# Machine-learning estimates for real and hypothetical materials (not simulated directly)

| formula | space group | method | remark | result |
|---|---|---|---|---|
| Cu3 Ga1 Sn4 Sr2 | P-4m2, #115 | ML-DFT-r2SCAN | - | interband part of Im ε(ω) at a photon energy of 1.25 eV 13.4 |
| IrSn2/AlSb(110) Schottky contact | - | ML-r2SCAN with HSE06 band edges | this method failed a lab check | φ_Bp 0.56 eV |